| formula | method | remark | energy of formation [eV per atom] |
|---|---|---|---|
| melt-quenched amorphous Co₀.₇₈Si₀.₁₅H₀.₀₇ (3.136 g/cm3) | ML-r2SCAN+rVV10 | a learned potential made the glass | 0.3 |